Surrogate-model predictions

{"formula": "wurtzite ZnO", "sg": "P63mc", "case": "interstitial Li next to interstitial Zn", "xc": "ML-estimated HSE06", "binding energy of the complex formed via Li_i(+1) + Zn_i(+2) + 2 e⁻ → Li_i–Zn_i(+1) [eV]": -0.32}
{"formula": "zinc-blende GaAs", "sg": "F-43m", "case": "one Ba atom in place of a host Ga atom paired with In on the Ga sublattice at nearest-neighbour distance", "xc": "ML-estimated HSE06", "binding energy, neutral complex from neutral partners [eV]": 0.04}